These calculated values have been blurred a little, so none is exact.

Turning to N in place of Ge or Si at the interface of Ge on Si(001) (1.69×10¹⁴ per cm²) (remark: another sort of site lies lower), the approximate r2SCAN energy relative to the main interface site (in place of Si, in the first atomic layer of Si) amounts to about 0.21 eV.
Based on approximate r2SCAN, the energy relative to the main interface site (in place of In, in the interior of InP) for Mg substituting for Ga or In at the In<sub>0.5</sub>Ga<sub>0.5</sub>As/InP(001) interface (1.43 × 10¹⁴ atoms per square centimeter) is estimated at about 0.1 eV.
The approximate r2SCAN functional places the energy relative to the main interface site (in place of Ge, in the sixth atomic layer of Si0.75Ge0.25) for the Si/Si<sub>0.75</sub>Ge<sub>0.25</sub>(001) heterostructure with S replacing an interfacial Ge or Si atom (1.66 × 10¹⁴ atoms per square centimeter) (remark: the alloy is an ordered stand-in) at about 0.1 eV.
According to approximate HSE06, the energy relative to the main interface site (in place of Ga, in the second atomic layer of In0.5Ga0.5As) for Be in place of Ga or In at the interface of In0.5Ga0.5As on InP(001) (1.43×10¹⁴ per cm²) equals about -0.02 eV.
If approximate r2SCAN is used for Ge substituting for Ga or In at the In<sub>0.25</sub>Ga<sub>0.75</sub>As/GaAs(001) interface (1.56 × 10¹⁴ atoms per square centimeter), the resulting energy relative to the main interface site (in place of Ga, in the interior of In0.25Ga0.75As) is about 0.0 eV.
Evaluating the energy relative to the main interface site (in place of N, in the second atomic layer of GaN) for the Al<sub>0.25</sub>Ga<sub>0.75</sub>N/GaN(0001) heterostructure with an interfacial N atom replaced by Sb (2.85 × 10¹⁴ atoms per square centimeter) with approximate HSE06 gives about 0.0 eV.
What does approximate HSE06 give for the energy relative to the main interface site (in place of As, in the third atomic layer of GaAs) of the Al<sub>0.5</sub>Ga<sub>0.5</sub>As/GaAs(001) heterostructure with an interfacial As atom replaced by Sb (1.56 × 10¹⁴ atoms per square centimeter)? about 0.00 eV.
If approximate r2SCAN is used for C in place of As at the interface of Al0.25Ga0.75As on GaAs(001) (1.56×10¹⁴ per cm²), the resulting energy relative to the main interface site (in place of As, in the second atomic layer of GaAs) is about 0.13 eV.
Note on In in place of Si at the interface of GaP on Si(001) (1.69×10¹⁴ per cm²): energy relative to the main interface site (in place of Si, in the interior of Si) with approximate HSE06 is about 0.9 eV.
Turning to the Al<sub>0.25</sub>Ga<sub>0.75</sub>As/GaAs(001) heterostructure with an interfacial As atom replaced by O (1.56 × 10¹⁴ atoms per square centimeter), the approximate HSE06 energy relative to the main interface site (in place of As, in the interior of GaAs) amounts to about 0.5 eV.
